Output of a DFT surrogate for materials that may not exist (not first-principles results).

SbB4N4 (space group R-3m) / ML-r2SCAN+rVV10 / cohesive energy 6.23 eV/atom
I4 Sn1 Sr1 (space group P2/m) / ML-r2SCAN+rVV10 / cohesive energy 3.08 eV/atom
Nb6CoGe (space group P4/mmm) / ML-r2SCAN / cohesive energy 6.02 eV/atom
As1 Ce6 Pt2 (space group P-3m1) / ML-r2SCAN / cohesive energy 5.14 eV/atom